Estimates, from a fitted model

Columns: ML-estimated P-wave velocity [mm/μs]; ML-estimated T_m [K]
LuNi0.9Co0.1Sb 4.5 1704
NF3 2.3 76.7
BeAg2GeTe4 3.4 956
H2TeO3 3.5 602
Eu2HgSb2 3.0 1277
MnAuAg2 3.6 1245
ordered Al0.25Ga0.75P 6.5 1734
BrCl5 2.4 189
Sr3Se2(SiO4)3 5.5 1471
ordered CdSn0.5Ge0.5Sb2 3.6 706
Pt0.98Ni0.02 4.0 1937
Zn3P1.4As0.6 4.8 1365
Zr6ZnSb2 5.2 2058
Ca2.99Mg0.01Fe1.87Al0.13Si3O12 8 1800
SrAlO3 7.5 1958